Output of a DFT surrogate for known or invented materials (not calculations)

formula, symmetry, functional, volume [Å³/atom]
Tl3Sb5Se5, Cmcm, ML-r2SCAN+rVV10, 30.3